Estimates, from a fitted model

For each compound: ML-estimated bandgap [eV]; ML-estimated bulk modulus [GPa]; ML-estimated Debye temperature [K]; ML-estimated Young's modulus [GPa]
Ba2InGaS5, 3.06, 47.2, 245, 59
Zn0.9Ni0.1O (Fm-3m), 3.46, 159, 444, 140
NbPbCl7, 2.82, 16.9, 164, 23.1
AgAl0.24Ga0.76O2 (Pna2_1, No. 33), 2.31, 107, 288, 68
B17H17O2 (P-1, No. 2), 5.81, 12.4, 360, 17.2
CoMoS4, 1.19, 37.5, 285, 63
Si0.5TeIn0.5, 0.94, 25.2, 161, 32.7
Ag2Hg3Se4, 0.72, 42.4, 138, 36.6
CsTbS4, 2.48, 40.3, 229, 48.3
LaAgV4O12, 2.07, 74, 337, 70
Ca2TaCoO6, 2.13, 178, 535, 246
Al2BiS4, 2.06, 25.7, 250, 49.3
Zr0.2Sn0.8Br2, 2.85, 18.9, 135, 21.2
CdRh0.1Al1.9S4, 3.43, 47.7, 311, 60
K2TiHg3Cl12, 3.34, 15.4, 136, 17.1
Rb2HgSe2(H2O)2, 2.33, 17.6, 159, 21.7
LuCd4Ga3O10, 3.05, 144, 347, 114
Na4Ag5B3O9, 2.67, 57, 259, 44.5
Ba0.99La0.01SnO3 (Pm-3m, No. 221), 3.26, 170, 520, 245
Gd2GeSe5, 1.38, 58, 225, 69
HoCo2SeI5, 1.88, 16.4, 130, 23.5
Ca1.94Sm0.06Pb, 0.39, 35.1, 207, 46.2
NdZn3PO3, 2.08, 109, 394, 135
Ca2Nb2WO10 (Pbca, No. 61), 3.71, 110, 423, 134
Rb4BaMgSe2F16, 5.70, 25.9, 229, 34.3
Cs2Al2SiSe6, 3.20, 15.5, 156, 23.1
Ca2N3Ta (P6_3mc, No. 186), 2.74, 96, 392, 132
CuAuS4 (P2_1/m, No. 11), 0.94, 47.1, 268, 62
NdSmO3, 4.90, 143, 391, 167
LiHf2H3N4, 3.11, 81, 391, 128
RbAg2Sb0.8As0.2S4, 2.28, 31.9, 186, 31.3
Rb2Te0.9S0.1, 2.67, 13.6, 124, 15.1